Estimates, from a fitted model

For each compound: ML-estimated Debye temperature Θ_D [kelvins]; ML-estimated enthalpy of formation from the elements [eV/atom]; ML-estimated thermal conductivity λ [W/mK]
lutetium manganese carbide Lu2MnC6 | 420 -0.25 13
Ti0.59Al1.41 | 630 -0.42 36
Mn<sub>2</sub>SnSi | 390 -0.19 7.7
ClAu2Al | 140 -0.53 26
Mo<sub>5</sub>Ge<sub>1.5</sub>P<sub>1.5</sub> | 400 -0.34 13
BaSr<sub>2</sub>Mn<sub>2</sub>As<sub>2</sub>O<sub>2</sub> | 250 -1.82 2.2
Ba<sub>2</sub>SmTeO<sub>6</sub> | 420 -2.84 2.4
BaNbO<sub>2</sub> | 380 -2.46 6.0
YNi0.49Pt0.51Bi | 250 -0.95 2.0
Nb1.1Ru0.9 | 360 -0.23 14
Eu3Sn4Pt8 | 180 -0.86 15
Sr<sub>3</sub>Tb<sub>0.4</sub>B<sub>0.6</sub>RhO<sub>6</sub> | 390 -2.76 1.3
Ti<sub>0.06</sub>Au<sub>0.94</sub> | 160 -0.03 46
Cu<sub>2</sub>GeBr<sub>8</sub> | 130 -0.56 0.9
NiPd<sub>2</sub> | 320 -0.04 90
CaBa<sub>2</sub>As<sub>2</sub> | 200 -1.27 1.1
Tl<sub>0.3</sub>Sn<sub>0.74</sub>Se<sub>0.26</sub>Te<sub>0.7</sub> | 160 -0.34 0.56
Mo<sub>3</sub>Li<sub>2</sub>Si<sub>3</sub> | 490 -0.38 16
TlB<sub>2</sub> | 280 0.31 33
Cr3Bi14 | 110 0.01 5.8
CoSe1.84Te0.16 | 320 -0.40 4.1
EuRu<sub>3</sub>S<sub>7</sub> | 340 -0.89 4.1
BaNi<sub>2</sub>B<sub>3</sub>N<sub>5</sub> | 450 -0.82 5.5
Mg<sub>0.53</sub>Mn<sub>0.47</sub>GeN<sub>2</sub> (Pna2<sub>1</sub>, no. 33) | 580 -0.60 12
Ni0.9Cr0.1I2 | 130 -0.34 1.4
HoGe2O2 | 310 -2.08 13
CrPt2 (Immm) | 340 -0.22 37
Y<sub>2</sub>Rh | 180 -0.63 5.7
EuFe<sub>2</sub>Ge<sub>2</sub> | 290 -0.43 6.8
SiMgSb2 | 250 -0.15 10
Au<sub>6</sub>V<sub>6</sub>Y | 280 -0.24 4.0
Al<sub>0.01</sub>As<sub>0.99</sub>GdIr | 230 -1.05 5.8